Approximate values: calculated results with some random noise added.

For P63mc GaN(11-20) on Pna21 CdP2(100), the conduction offset (film less substrate) at the approximate r²SCAN+rVV10 with HSE06 band edges level of theory is -0.2 eV.
System: a MgS0.625Te0.375/Cd0.8125Mg0.1875S heterostructure grown on InP(001); functional: approximate HSE06+SOC; electron barrier from the first layer into the second: about -1.26 eV.
Approximate HSE06+SOC electron barrier from the first layer into the second for a GaAs0.875Sb0.125/AlAs0.625Sb0.375 heterostructure grown on GaAs(001): -0.01 eV.
Here the lowest energy found relative to the nearest pair (charge -2, 4.41 Å apart) for a nitrogen–potassium defect pair (N_O–K_Sn) in romarchite (SnO) is given by approximate DFT-r2SCAN as -0.56 eV.
In this work, the transition level above valence band (+1/-1) for a hafnium–gallium defect pair (Hf_Al–Ga_Al) in theta-Al2O3 at the approximate DFT-r2SCAN level is about 4.54 eV.
Here the unrelaxed work of separation for Mo3Zn/a-ZrO2 (remark: a learned potential made the glass) is given by approximate DFT-r2SCAN as 1.89 J/m².
For Pnma Bi2S3(100) on P-4m2 Ga2AsP(100) [zincblende (110)], we find the approximate r²SCAN+rVV10 with HSE06 band edges valence offset (film less substrate) to be about -1.01 eV.
The approximate HSE06+SOC functional places the hole barrier from the first layer into the second for a CdS0.375Se0.5625Te0.0625/GaSb heterostructure grown on GaSb(110) at -1.21 eV.
When a sulfur–magnesium defect pair (S_O–Mg_Hf) in monoclinic HfO2 is treated with approximate DFT-HSE06, the metastable transition level below conduction band (+3/+2) is 5.56 eV.
What does approximate r²SCAN (VASP, unrelaxed, k points: 2) give for the segregation energy from the bulk of B at film void site 2 (neighbors Ti ×3, Ge ×2, Si ×4) in a-Ti0.50(Si,Ge)0.50/Si0.5Ge0.5 contact stack sample #16? about -0.05 eV.
